Surrogate-model predictions

ML-r2SCAN+rVV10 run on hexagonal MgB2(10-10) covered by orthorhombic YSi(010) finished: separation work = 2.8 J/m^2